ML-r2SCAN gives Se in Cu at 800 K a free energy change per solute atom on segregation from the bulk to grain boundaries of -0.79 eV.

ML-r2SCAN predicts that InGaSnO5 (P2/m) has a hole mass of 3.6 m_e.